# Approximate values from a learned model for possibly hypothetical materials (not first-principles results)

ML-r²SCAN run on melt-quenched amorphous Zr₅₉Ni₂₇Ti₁₄ (at.%) (remark: a learned potential made the glass) finished: formation energy = -0.12 eV atom⁻¹
ML-HSE06, on the structure from r2SCAN+U run on cubic WNiCaBaO₆ (F4̄3m, No. 216) finished: ε_∞ = 4.35
ML-r2SCAN+rVV10 run on Ni₂Si(101) [Pnma] grown on Bi₂SiO₅(100) [Cmc2₁], fit 2 (remark: this method failed a lab check) finished: work per unit area to separate the interface into two free surfaces = 1.87 J/m2
ML-r2SCAN+rVV10 run on 2L-CoPTe₃ (remark: this method failed a lab check) finished: energy per unit area required to separate the layers = 0.348 J/m2
ML-r²SCAN run on trigonal Cr₃Al₅Ti₆La₁₃ (P3, No. 143) finished: G = 23.1 GPa
ML-r²SCAN run on orthorhombic PtTi₄Si₃ (Pmmm, No. 47) finished: free-carrier plasma frequency = 3.15 eV
ML-r²SCAN run on (001)-oriented monoclinic WCaN₂ surface (P2₁/m, No. 11) finished: surface formation energy = 1.17 J/m2
ML-r2SCAN+rVV10 run on glassy (SnO₂)₀.₇₂₇(GeO₂)₀.₂₀₃(In₂O₃)₀.₀₇ (remark: a learned potential made the glass) finished: Young's modulus E = 115 GPa
ML-r2SCAN+rVV10 and HSE06 run on Cs4Zr3Tl2Ag6S12 (C2/c) finished: ε_s = 11.5
ML-r²SCAN run on NaTiVN3 (Pc) finished: formation enthalpy = -1.24 eV atom⁻¹
ML-r²SCAN run on (102)-oriented tetragonal CuGeSi₂As₄ surface (I4̄2m, No. 121) finished: surface formation energy = 0.54 J/m2
ML-r²SCAN run on CdIn4As4S (R3m), (11-20) surface finished: valence band maximum below the vacuum level = 5.22 eV
ML-r²SCAN run on amorphous Mo48Ga40Zr12 oxide (remark: a learned potential made the glass) finished: static relative permittivity ε_r = 11.5
ML-r2SCAN+rVV10 run on amorphous Al58Cr42 oxide (remark: a learned potential made the glass) finished: Young's modulus E = 93 GPa
ML-r²SCAN run on Cu(N) alloy at 850 K finished: grain boundary segregation free energy = -0.57 eV
ML-r²SCAN run on WRhAu4 (Pmmm) finished: free-carrier plasma frequency = 5.34 eV